Pt9Al2Si (P4/mmm)
functional: ML-DFT (r2SCAN)
intraband plasma frequency: 3.3 eV

Zr<sub>3</sub>Rh<sub>2</sub>Ir (P-3m1)
functional: ML-DFT (r2SCAN)
intraband plasma frequency: 5.3 eV

Al<sub>8</sub>BC<sub>5</sub> (Cm)
functional: ML-DFT (r2SCAN)
intraband plasma frequency: 2.5 eV

Pd<sub>5</sub>Pt<sub>2</sub>In<sub>2</sub> (C2/m)
functional: ML-DFT (r2SCAN)
intraband plasma frequency: 4.3 eV